# Output of a DFT surrogate

crystal; symmetry; system; theory; remark; result
SiSc gate electrode on a-HfO2; -; -; ML-r2SCAN; a learned potential made the glass; unrelaxed work of separation 2.91 J/m²
In0.0625Ga0.9375As0.6875Sb0.3125/In0.625Ga0.375As0.5P0.5 heterostructure, (001) orientation, at the in-plane lattice constant of InP; -; -; ML-HSE06 with spin–orbit coupling; this method failed a lab check; electron barrier from the first layer into the second -0.10 eV
alpha-Cr; -; Ti at infinite dilution; ML-r2SCAN; -; heat of solution from its element 0.39 eV
Ag2CuPSe4; I-4; B_{i} defect; an ML model of the study of a defect (r2SCAN, against HSE06's band edges); further charges may be stable; defect's formation energy in mid-gap, under the growth that favours it 2.59 eV